Machine-learning estimates, not calculations

crystal	symmetry	system	theory	remark	result
ZrHfO$_{4}$	#7	As$_{\mathrm{Zr}}$–W$_{\mathrm{Hf}}$, chemically ordered alloy	ML-HSE	shallow levels aren't counted	acceptor level (−1/0) above E$_{v}$ 3.76 eV
diamond cubic Si	-	Co$_{\mathrm{i}}$–Cr$_{\mathrm{i}}$	surrogate HSE	-	E$_{b}$ (positive if bound) for (Co$_{\mathrm{i}}$-Cr$_{\mathrm{i}}$)$^{+1}$ formed from Co$_{\mathrm{i}}^{0}$ + Cr$_{\mathrm{i}}^{+1}$ 0.58 eV
cuprite (Cu$_{2}$O)	-	Be$_{\mathrm{Cu}}$–V$_{\mathrm{O}}$	ML-predicted HSE	shallow levels aren't counted	donor level (0/+1) above E$_{v}$ 1.42 eV
4H-SiC	-	Pt$_{\mathrm{C}}$–Si$_{\mathrm{C}}$	surrogate HSE	shallow levels aren't counted	donor level (0/+1) above E$_{v}$ 1.58 eV
CuAu-I ordered InGaAs2	P-4m2	Mg on Ga's site next to Si on Ga's site, an ordered alloy	ML-predicted HSE	-	E$_{b}$ (positive if bound) for (Mg$_{\mathrm{Ga}}$-Si$_{\mathrm{Ga}}$)$^{0}$ formed from Mg$_{\mathrm{Ga}}^{-1}$ + Si$_{\mathrm{Ga}}^{+1}$ 0.29 eV
cubic InP	#216	Sb$_{\mathrm{In}}$–Cl$_{\mathrm{i}}$	ML-predicted HSE	shallow levels aren't counted	donor level (0/+1) above E$_{v}$ 1.13 eV
C	Fd-3m	Bi on C's site next to N on C's site	ML-HSE	-	E$_{b}$ (positive if bound) for (Bi$_{\mathrm{C}}$-N$_{\mathrm{C}}$)$^{0}$ formed from Bi$_{\mathrm{C}}^{0}$ + N$_{\mathrm{C}}^{0}$ 3.43 eV
sinoite (Si$_{2}$N$_{2}$O)	-	Al$_{\mathrm{Si}}$–Ta$_{\mathrm{Si}}$	ML-predicted HSE	shallow levels aren't counted	donor level (0/+1) above E$_{v}$ 0.25 eV
hexagonal La$_{2}$O$_{3}$	-	Mg$_{\mathrm{La}}$–Zr$_{\mathrm{La}}$	ML-estimated HSE	shallow levels aren't counted	transition level (0/+2) above E$_{v}$ 0.74 eV
MgO	#225	Be$_{\mathrm{Mg}}$–Na$_{\mathrm{i}}$	ML-predicted HSE	-	E$_{b}$ (positive if bound) for neutral defects 1.32 eV
α-quartz GeO$_{2}$	-	S$_{\mathrm{O}}$–O$_{\mathrm{i}}$	ML-HSE	-	E$_{b}$ (positive if bound) for neutral defects 1.73 eV
zinc-blende CdTe	F-43m	I on Te's site next to interstitial vanadium (V, which isn't a vacancy)	ML-predicted HSE	-	E$_{b}$ (positive if bound) for (I$_{\mathrm{Te}}$-vanadium$_{\mathrm{i}}$)$^{+2}$ formed from I$_{\mathrm{Te}}^{+1}$ + vanadium$_{\mathrm{i}}^{+1}$ -0.13 eV